Approximate values from a learned model for materials that may not exist (not first-principles results).

Within ML-r2SCAN+rVV10, the (011) surface of TiSe₄O₁₄ [P2₁/c] is found to have a surface energy of 0.4 J/m².